Compound & Space group & Method & Remark & Predicted band gap [eV] \\
\hline
SrGa(HAsO$_4$)(AsO$_4$)·2H$_2$O & P2$_1$ & ML-HSE06 hybrid DFT & - & 5.65 \\
W$_2$K$_2$TeO$_{10}$ & P$\bar{1}$ & ML-HSE06 hybrid DFT & - & 4.53 \\
Mn$_{18}$H$_{15}$GaCl$_3$P & P$\bar{1}$ & ML-HSE06 hybrid DFT & - & 1.32 \\
ZnCsNOF6 & P3 & ML-HSE06+D3 & - & 5.04 \\
Nd(HCO$_2$)$_3$ & R3c & ML-GW (G0W0@r2SCAN) & 4f levels left out & 7.87 \\
Sn$_7$Mg$_3$Li$_{14}$GeTe$_{39}$ & I4/mcm & an ML model of an optimally tuned hybrid with spin-orbit coupling & - & 1.00 \\
Ac3NaSiSe7 & P63 & an ML model of an optimally tuned hybrid with spin-orbit coupling & - & 3.14 \\
TiBi$_2$O$_5$ & Pnma & ML-HSE06 hybrid DFT & - & 3.50 \\
ErCsTe$_2$ & R$\bar{3}$m & ML-HSE06 hybrid DFT & 4f levels left out & 1.90 \\
SnK$_5$Sb$_3$ & I$\bar{4}$2d & ML-HSE06 hybrid DFT & - & 1.07 \\
IrSnI$_5$ & C2/m & ML-HSE06 hybrid DFT & - & 1.96 \\
Ca3MoN4 & Pmn21 & ML-HSE06 hybrid DFT & - & 3.69 \\
Al$_2$Ba$_3$As$_4$ & C2/c & ML-G0W0 with spin-orbit coupling & - & 1.90 \\
Y2Te2O7 & R3m & ML-HSE06 hybrid DFT & - & 3.78 \\
Ca2BeW3O12 & P-4m2 & ML-HSE06 hybrid DFT & - & 4.92 \\
Na5InTe3 & I-4m2 & ML-HSEsol & - & 1.40 \\
NiCuBa$_2$O$_6$ & C2/m & ML-HSE06 hybrid DFT & - & 1.52 \\
SrCa3Ga16Sb8O48 & Cc & ML-HSE06 hybrid DFT & - & 3.91 \\
Ca4Th2Pa2Hg2O15 & P-1 & ML-HSE06 hybrid DFT & - & 3.89 \\
Fe$_2$Mg$_2$P$_3$ & Cmce & ML-HSE06 hybrid DFT & - & 0.00 \\
Sn$_2$GeO$_4$ & P4$_2$/mbc & ML-DD-r2SCANH with spin-orbit coupling & - & 2.86 \\
Cd$_2$Sr$_2$Sb$_2$O & Pnma & ML-HSE06 hybrid DFT & - & 1.04 \\
ZrCuLiSe$_3$ & P2$_1$/m & ML-GW (G0W0@r2SCAN) & - & 0.96 \\
Hg$_2$MgS$_3$ & Imm2 & ML-HSE06 hybrid DFT & - & 1.57 \\
orthorhombic K2TiO2Se & Cmcm & ML-HSE06 hybrid DFT & - & 3.24 \\
MnMoSbO6 & C2/c & ML-HSE06 hybrid DFT & - & 1.46 \\
Si$_{20}$H$_{22}$N$_2$O$_{10}$ & P$\bar{1}$ & ML-HSE06 hybrid DFT & - & 3.77 \\
SrCoIO6 & P312 & ML-HSE06 hybrid DFT & - & 4.16 \\
Rh$_2$Ba$_6$AsI$_3$ & C2/m & ML-HSE06 hybrid DFT & - & 1.57 \\
Ge3AsIr2 & R-3 & ML-HSE06 hybrid DFT & - & 0.00 \\
InSnC$_4$As$_2$H$_{16}$I$_6$ & P1 & ML-HSE06 hybrid DFT & - & 1.80 \\
Ca$_6$K$_3$Cs$_3$GeAs$_8$ & P4mm & ML-HSE06 hybrid DFT & - & 1.00 \\